Properties predicted by machine learning for known or invented materials:

Li4SrAl2N4 in Pbam, neutral N vacancy
functional: ML-r2SCAN
change in total cell magnetization due to one vacancy: 1.008 μB

tetragonal Nb₄TiSi₃ in I4/mcm
functional: ML-r2SCAN
imaginary part of the interband dielectric function at 2 eV: 23.2